These calculated values have been blurred a little, so none is exact.

Approximate r2SCAN+rVV10 with HSE06 band edges | the DyNiSb(100) [F-43m]/LaOF(001) [P4/nmm] heterointerface (remark: 4f levels left out) | band offset CBM(film) − CBM(substrate) | about -1.72 eV
According to approximate r2SCAN+rVV10, the unrelaxed interfacial cleavage energy for the Fe(100)–1L MoSe2 interface equals 1.09 J/m².
The approximate r2SCAN functional places the barrier to long-range migration in three dimensions for diffusion of interstitial H in cuprite cuprous oxide (+1 charge state) at 0.46 eV.
Evaluating the charge-state transition level (−2/−4) referenced to the VBM for a nearest-neighbor Ba_{Hf}–Mg_{Hf} pair in m-hafnium oxide (remark: the host may rearrange around Ba_Hf–Mg_Hf(-2)) with approximate HSE06 gives about 2.31 eV.
Density functional theory with approximate HSE06 (VASP, unrelaxed, k points: 2) puts the electron barrier height shift for substitutional Al at the Ge site with 8 Ti and 1 Si neighbours (site 13) in the amorphous layer of the a-Ti0.50(Si,Ge)0.50/Si0.5Ge0.5 contact (sample 3) at 0.0 eV.
Applied to interstitial F at the In0.5Al0.5As/In0.5Ga0.5As(001) interface (0.72×10¹⁴ atoms/cm²), approximate r2SCAN gives the ΔE_seg (In0.5Al0.5As bulk → interface) as -0.1 eV.
For the HfS2(0001) [P-3m1]/Ba2PCl(0001) [R-3m] heterointerface, the approximate r2SCAN+rVV10 with HSE06 band edges band offset VBM(film) − VBM(substrate) is about -0.64 eV.
The approximate HSE06 pairing energy for neutral defects (positive means attraction) for a nearest-neighbor Ge_{In}–Sn_{In} pair in bixbyite indium oxide is -0.70 eV.
At the approximate HSE06+SOC level, the electron barrier height shift for As substituting for Si in atomic layer 1 of the interface between amorphous Ti0.50Si0.50 and Si (site 3, coordinated by 6 Ti and 2 Si, sample 11) is 0.14 eV.
The short answer is that the approximate r2SCAN E_seg (from bulk Si) for C in place of Ge or Si at the interface of Si0.5Ge0.5 on Si(001) (1.69×10¹⁴ per cm²) (remark: the alloy is an ordered stand-in) is -0.1 eV.
